Machine-learning estimates for real and hypothetical materials:

When N1 Na3 O4 [Pbca] is calculated with ML-r2SCAN, the zero-point energy is 78 meV/atom.
We ran ML-r2SCAN+rVV10 on Ca4 P2 Te1 [P-3m1] and found that its zero-point energy is 32.0 meV/atom.
When MnHfF6 [R-3] is calculated with ML-r2SCAN+U, the zero-point energy is 47.3 meV/atom.
When I2 Mg1 [P-3m1] is calculated with ML-r2SCAN+U+rVV10, the zero-point energy is 22.1 meV/atom.